Rh$_2$FeCd (space group I4/mmm) by ML-r²SCAN => enthalpy of formation -0.16 eV/atom